Rough figures, taken from calculations and perturbed at random.

The ΔEc (film relative to the substrate) for P212121 Rb2S5(001) on C2/c Y2SiO5(10-1), according to approximate r2SCAN+rVV10 with HSE06 band edges, is about -1.57 eV.
Going by approximate r2SCAN+rVV10 with HSE06 band edges, the ΔEv (film relative to the substrate) for the cubic CoCr₂O₄ (100)/tetragonal NdOCl (001) heterointerface (remark: 4f levels left out) should be about 1.2 eV.
With exchange and correlation described by approximate HSE06, the Em in the (0 0 1) plane for O diffusing interstitially in GaN (P6₃mc, No. 186, wurtzite, neutral charge state) is 2.64 eV.
The approximate r2SCAN value of the activation barrier for 3D migration (upper bound) for W diffusing interstitially in La₂O₃ (P3̄m1, No. 164, hexagonal, 6+ charge state) is about 2.95 eV.
If you need the relative energy of the most stable configuration found at 4.22 Å separation (q = -2, closest pair set to zero) for C on O's site next to Zr on Hf's site in HfO2 (Pca21), approximate r2SCAN gives about 0.17 eV.
The approximate r2SCAN+rVV10 with HSE06 band edges ΔEv (film relative to the substrate) for the hexagonal CdSe (101̄0)/cubic Mg₂Sn (111) heterointerface is about -1.4 eV.
Approximate HSE06 complex binding energy (Mg(Si)²⁻ + P(C)⁺ → (Mg(Si)–P(C))⁻, positive means attraction) for Mg(Si)-P(C) in 4H-SiC: about 0.87 eV.
The approximate HSE06 complex binding energy (neutral defects, positive means attraction) for Ta(Hf)-Y(Hf) in HfZrO₄ (Pc, No. 7, modeled as an ordered alloy) is 4.39 eV.
Question: For Ga on Zr's site next to Ga on Zr's site in monoclinic ZrO2 (P21/c), what is the complex binding energy (Ga(Zr)⁻ + Ga(Zr)⁻ → (Ga(Zr)–Ga(Zr))²⁻, positive means attraction) in approximate r2SCAN? Answer: about -0.07 eV.
For an Er₃Si₅ contact to Si (100), with interfacial Hf (remark: this method failed its lab check; 4f levels left out), approximate r2SCAN with HSE06 band edges gives the φBn as 0.17 eV.
Evaluating the relative energy of the most stable configuration found at 4.35 Å separation (q = +4, closest pair set to zero) for F(C)-P(C) in 4H-SiC (remark: F_C–P_C(+4) may not be converged) with approximate r2SCAN gives about -0.2 eV.
Next is P(Si)-Hᵢ in β-Si₃N₄, where approximate r2SCAN puts the metastable (+/0) charge transition level above the VBM at 1.3 eV.
